Estimates for ideal, clean interfaces

| compound | method | remark | work of separation (WoS) [J m⁻²] |
|---|---|---|---|
| tetragonal MnPd(001) deposited on rhombohedral Ca₂AsI(101̄4) | ML-predicted r2SCAN+rVV10 | this method failed a lab check: work of separation | 1.32 |
| hexagonal ZrTe(101̄1) deposited on tetragonal Ba₂Nb₅O₉(001) | ML-predicted r2SCAN+rVV10 | - | 1.71 |
| cubic Cu(110) deposited on cubic MgSe(100) | ML-predicted r2SCAN+rVV10 | this method failed a lab check: work of separation | 1.08 |
| trigonal PtSe₂(0001) deposited on orthorhombic TaNi₃(001) | ML-predicted r2SCAN+rVV10 | - | 1.85 |